Hg15Cd16CoO16Se16 (P1) by ML-r²SCAN → shear modulus G 14 GPa
Sr16Cu5Pd5Pt2 (I-42d, no. 122) by ML-r²SCAN → shear modulus G 15 GPa